Output of a DFT surrogate (not simulated directly):

ML-r²SCAN+rVV10 gives amorphous Si76Ta24 oxynitride with 52% N (remark: a learned potential made the glass) a formation energy per atom of -1.91 eV per atom.
ML-DFT-r2SCAN predicts that amorphous Co-N-In (43 at.% N and 14 at.% In, balance Co) (remark: a learned potential made the glass) has a formation energy per atom of 0.20 eV per atom.
ML-r²SCAN+rVV10 predicts that amorphous Zn66Ga17Lu9In8 oxide (remark: a learned potential made the glass) has a formation energy per atom of -1.88 eV per atom.
ML-r²SCAN+rVV10 predicts that amorphous SiHfAlON (21.8 at.% Si, 12.1 at.% Hf, 6.4 at.% Al, 24.5 at.% O and 35.2 at.% N) (remark: a learned potential made the glass) has a formation energy per atom of -2.04 eV per atom.
ML-r²SCAN+rVV10 predicts that amorphous aluminum zirconium hafnium oxide (Al0.41Zr0.35Hf0.24O1.795) (remark: a learned potential made the glass) has a formation energy per atom of -3.51 eV per atom.
ML-r²SCAN+rVV10 predicts that amorphous niobium germanium oxide (Nb0.72Ge0.28O2.36) (remark: a learned potential made the glass) has a formation energy per atom of -2.55 eV per atom.
ML-r²SCAN+rVV10 predicts that amorphous Te68Fe22Ge6Zr4 oxide (remark: a learned potential made the glass) has a formation energy per atom of -1.42 eV per atom.
ML-DFT-r2SCAN predicts that amorphous B-Ni-Co-Si (28 at.% Ni, 25 at.% Co and 9 at.% Si, balance B) (remark: a learned potential made the glass) has a formation energy per atom of -0.14 eV per atom.
ML-r²SCAN+rVV10 gives amorphous P60Pb25Bi15 oxide (remark: a learned potential made the glass) a formation energy per atom of -2.09 eV per atom.
ML-r²SCAN+rVV10 gives amorphous tantalum tellurium titanium oxide (Ta0.52Te0.41Ti0.07O2.26) (remark: a learned potential made the glass) a formation energy per atom of -2.31 eV per atom.
ML-r²SCAN+rVV10 gives amorphous tantalum lanthanum niobium oxide (Ta0.62La0.29Nb0.09O2.21) (remark: a learned potential made the glass) a formation energy per atom of -3.26 eV per atom.
ML-r²SCAN+rVV10 gives amorphous tantalum aluminum zirconium oxide (Ta0.41Al0.35Zr0.24O2.03) (remark: a learned potential made the glass) a formation energy per atom of -3.23 eV per atom.
ML-r²SCAN+rVV10 gives amorphous SiBON (26.3 at.% Si, 12.4 at.% B, 41.7 at.% O and 19.6 at.% N) (remark: a learned potential made the glass) a formation energy per atom of -2.16 eV per atom.
ML-r²SCAN+rVV10 gives amorphous zinc tungsten germanium oxide (Zn0.56W0.25Ge0.19O1.69) (remark: a learned potential made the glass) a formation energy per atom of -1.87 eV per atom.
ML-r²SCAN+rVV10 predicts that amorphous Bi71B19Mo10 oxide (remark: a learned potential made the glass) has a formation energy per atom of -1.67 eV per atom.
ML-r²SCAN+rVV10 gives amorphous Ge3N2 (mass density 2.467 g cm⁻³) (remark: a learned potential made the glass) a formation energy per atom of -0.04 eV per atom.
ML-r²SCAN+rVV10 gives amorphous K67Zr18Hf11Ba4 oxynitride with 46% N (remark: a learned potential made the glass) a formation energy per atom of -1.75 eV per atom.
ML-r²SCAN+rVV10 gives amorphous Te-S-Ge (29 at.% S and 22 at.% Ge, balance Te) (remark: a learned potential made the glass) a formation energy per atom of -0.06 eV per atom.
ML-r²SCAN+rVV10 predicts that amorphous Si15Te71Se14 (remark: a learned potential made the glass) has a formation energy per atom of 0.00 eV per atom.
ML-r²SCAN+rVV10 gives amorphous GaBON (31.5 at.% Ga, 11.7 at.% B, 40.9 at.% O and 15.9 at.% N) (remark: a learned potential made the glass) a formation energy per atom of -1.68 eV per atom.
ML-r²SCAN+rVV10 gives amorphous strontium calcium boron hafnium oxide (Sr0.66Ca0.17B0.12Hf0.05O1.11) (remark: a learned potential made the glass) a formation energy per atom of -3.05 eV per atom.
ML-r²SCAN+rVV10 gives amorphous Se-In-Y (20 at.% In and 6 at.% Y, balance Se) (remark: a learned potential made the glass) a formation energy per atom of -0.42 eV per atom.
ML-r²SCAN+rVV10 predicts that amorphous Ti90Co10 oxide (remark: a learned potential made the glass) has a formation energy per atom of -3.16 eV per atom.
ML-r²SCAN+rVV10 gives amorphous H-P-N-C (26 at.% P, 19 at.% N and 8 at.% C, balance H, mass density 2.470 g cm⁻³) (remark: a learned potential made the glass) a formation energy per atom of -0.17 eV per atom.
ML-r²SCAN+rVV10 predicts that amorphous Al50Ni50 oxide (remark: a learned potential made the glass) has a formation energy per atom of -2.53 eV per atom.
ML-r²SCAN+rVV10 gives amorphous Se-Ge-Sb (37 at.% Ge and 8 at.% Sb, balance Se) (remark: a learned potential made the glass) a formation energy per atom of -0.15 eV per atom.
ML-r²SCAN+rVV10 gives amorphous lanthanum titanium zirconium tantalum oxide (La0.77Ti0.14Zr0.05Ta0.04O1.635) (remark: a learned potential made the glass) a formation energy per atom of -3.67 eV per atom.
ML-DFT-r2SCAN gives amorphous Mg-N-Ta-Y (27 at.% N, 8 at.% Ta and 6 at.% Y, balance Mg) (remark: a learned potential made the glass) a formation energy per atom of -0.54 eV per atom.
ML-r²SCAN+rVV10 gives amorphous Fe-P (9 at.% P, balance Fe, mass density 2.207 g cm⁻³) (remark: a learned potential made the glass) a formation energy per atom of 0.11 eV per atom.
ML-DFT-r2SCAN gives amorphous Ti-B-Ni (19 at.% B and 6 at.% Ni, balance Ti) (remark: a learned potential made the glass) a formation energy per atom of -0.17 eV per atom.
ML-DFT-r2SCAN predicts that amorphous Fe-B-Ta (16 at.% B and 4 at.% Ta, balance Fe) (remark: a learned potential made the glass) has a formation energy per atom of 0.06 eV per atom.
ML-r²SCAN+rVV10 gives amorphous As-Te-Se (32 at.% Te and 11 at.% Se, balance As) (remark: a learned potential made the glass) a formation energy per atom of 0.10 eV per atom.